Task: estimate the ML-r²SCAN+rVV10 result for a neutral vacancy on the sulfur sublattice (V(S)) in CsAlS3 in P-1 (S-rich).
Answer: formation enthalpy 1.02 eV

Task: estimate the ML-r2SCAN result for a neutral vacancy on the silver sublattice (V(Ag)) in Cs2AgP in Cmcm (Ag-rich).
Answer: formation enthalpy 1.36 eV

Q: What does ML-r2SCAN give for a neutral Ca vacancy in CaCoSb in P63/mmc (Ca-rich)?
A: The formation enthalpy is 2.56 eV.

Task: estimate the ML-r2SCAN result for a neutral vacancy on the nitrogen sublattice (V(N)) in Ga3Ti2N5 in R-3m (N-rich).
Answer: formation enthalpy 1.52 eV

Q: What does ML-r2SCAN give for a neutral vacancy on the oxygen sublattice (V(O)) in Y2ZnPdO6 in P2_1/c (O-rich)?
A: The formation enthalpy is 2.83 eV.

Q: What does ML-r2SCAN give for a neutral vacancy on the oxygen sublattice (V(O)) in barium metagermanate (BaGeO3) in Amm2 (O-rich)?
A: The formation enthalpy is 3.07 eV.

Q: What does ML-r2SCAN give for a neutral vacancy on the carbon sublattice (V(C)) in Mo12C29 in C2/m (C-rich)?
A: The formation enthalpy is 0.27 eV.

Q: What does ML-r2SCAN give for a neutral N vacancy in MoZr3N6 in P3m1 (N-rich)?
A: The formation enthalpy is 1.50 eV.

Task: estimate the ML-r²SCAN+U result for a neutral vacancy on the oxygen sublattice (V(O)) in Cu6FeAlRh6O15 in P3m1 (O-rich).
Answer: formation enthalpy 3.31 eV

Task: estimate the ML-r2SCAN result for a neutral vacancy on the selenium sublattice (V(Se)) in AgCd2AlSe4 in I-4 (Se-rich).
Answer: formation enthalpy 2.74 eV

Q: What does ML-r2SCAN give for a neutral vacancy on the arsenic sublattice (V(As)) in AsNiIn2 in Cmcm (As-rich)?
A: The formation enthalpy is 1.32 eV.

Q: What does ML-r2SCAN give for a neutral vacancy on the molybdenum sublattice (V(Mo)) in Zr4MoC3 in P6_3/mmc (Mo-rich)?
A: The formation enthalpy is 1.93 eV.

Task: estimate the ML-r2SCAN result for a neutral Sr vacancy in SrGa2O4 in P21/c (Sr-rich).
Answer: formation enthalpy 10.62 eV

Q: What does ML-r2SCAN give for a neutral vacancy on the zinc sublattice (V(Zn)) in Nb3Zn in Pm-3n (Zn-rich)?
A: The formation enthalpy is 2.90 eV.

Task: estimate the ML-r2SCAN result for a neutral vacancy on the sulfur sublattice (V(S)) in Ge19S22 in Amm2 (S-rich).
Answer: formation enthalpy 1.54 eV

Task: estimate the ML-r2SCAN result for a neutral vacancy on the oxygen sublattice (V(O)) in barium dimolybdate (BaMo2O7) in P2_1/c (O-rich).
Answer: formation enthalpy 3.75 eV